# Learned estimates of DFT results for known or invented materials (not simulated directly)

Crystal & Space group & Theory & Result \\
\hline
Br$_3$CdNa & R3c & ML-r²SCAN+rVV10 shifted to the HSE06 gap & absorption coefficient at 589 nm from direct transitions 0.0 per μm \\
thallium perrhenate & Pbcn & ML-r²SCAN+rVV10 shifted to the HSE06 gap & predicted energy difference ΔE (absorption onset minus band gap) 0.106 eV \\